Surrogate-model predictions

formula & space group & system & functional & remark & result \\
\hline
SiC & F-43m & vacancy-mediated Ru diffusion, 3C, on C's site, paired with a vacancy of C, charge 0 & ML-estimated r2SCAN & - & hopping barrier for long-range diffusion 4.56 eV \\
zinc-blende GaAs & - & nearest-neighbor pair of an extra, interstitial hydrogen atom and an aluminum atom occupying a gallium site & ML-predicted HSE06 & - & association energy for Al_Ga(0) + H_i(+1) → Al_Ga–H_i(+1) 0.08 eV \\
monoclinic HfO2 & - & nearest-neighbour configuration of an extra Li atom between lattice sites and Si substituting for Hf & ML-HSE06 & shallow levels aren't counted & 0/-1 ionization level above the VBM 4.63 eV \\
hexagonal GaN & - & Mn_Ga-Mn_i complex & surrogate HSE06 & - & energy released by the reaction Mn_Ga(-1) + Mn_i(0) → Mn_Ga–Mn_i(-1) 0.98 eV \\
theta-Al2O3 & C2/m & P on O's site next to Si on O's site & ML-HSE06 & - & binding energy (positive if they attract) (Fermi level at the conduction band's bottom) -0.09 eV \\
monoclinic ZrO2 & - & C interstitial directly beside one N atom in place of a host O atom & surrogate HSE06 & - & binding energy for N_O(+3) + C_i(+4) → N_O–C_i(+7) -1.23 eV \\
Si-I & - & Cr interstitial next to the Cr_i defect & estimated HSE06 & - & binding energy (positive if they attract) (Fermi level at the conduction band's bottom) 0.98 eV \\
ZnTe & F-43m & nearest-neighbor pair of Li substituting for Zn and a La_Zn substitution & estimated HSE06 & - & binding energy (positive if they attract) (La_Zn(+1) + Li_Zn(-1) → La_Zn–Li_Zn(0)) 0.38 eV \\
2H-MoS2 & P63/mmc & Mg_Mo-Re_Mo pair & ML-predicted HSE06 & - & binding energy evaluated at the valence band's top 0.4 eV \\
rutile GeO2 & - & substitutional Li on the Ge site immediately neighbouring Mn at a site normally held by Ge & surrogate HSE06 & shallow levels aren't counted & thermodynamic charge transition level (+2/+1) from the valence band 0.14 eV \\
Hf0.5Zr0.5O2 in hafnia's polar orthorhombic form, with Hf and Zr in alternate (001) planes & - & complex of an As_Hf substitution and a vacant Hf site & ML-predicted HSE06 & - & complex binding energy with E_F at mid-gap 1.34 eV \\
cubic BN & - & Zr replacing a B atom next to a H_i interstitial & ML-predicted HSE06 & - & binding energy for Zr_B(0) + H_i(-1) → Zr_B–H_i(-1) 1.54 eV \\